Estimates, from a fitted model

# ML-estimated average atomic volume [Å³]; ML-estimated highest Γ-point phonon frequency [cm⁻¹]; ML-estimated polycrystalline Young's modulus [GPa]; ML-estimated bulk modulus [gigapascals]
GdAlSe2O: 20, 596, 88, 73
Sr2BaO2Hg2Se2: 24, 413, 64, 50
In2Ge2Pb2O9: 14.1, 828, 102, 87
SnPH5CO7: 10.9, 3017, 29.6, 21.9
Nb4BaO11 (R3): 13.1, 917, 132, 143
BaInAg2F7: 15.5, 503, 48.9, 55
KCeV4O12 (No. 14): 14.8, 1004, 66, 60
Ce2Ge5Pd14: 16.3, 249, 113, 138
SmK2WVO8 (No. 73): 16.6, 966, 64, 50.0
NdSi4Au2: 18.4, 389, 134, 116
Lu3Al3In2O12 (No. 230): 11.6, 825, 227, 175
Al1.9Ga0.1Te3: 32, 388, 39.0, 28.7
Er2BeO4: 12.5, 905, 179, 149
Ho2Sr2O5: 15.6, 623, 153, 112
Mg2GeS4: 20, 440, 77, 56
As2SiH6NOCl3 (No. 14): 15.8, 2529, 15.2, 11.8